Output of a DFT surrogate for possibly hypothetical materials (not first-principles results)

the InSe(0001) [P63/mmc]/cubic BAs(111)B heterointerface was studied in ML-r2SCAN+rVV10 with HSE06 band edges, where its valence band offset of InSe with respect to BAs equals -0.49 eV.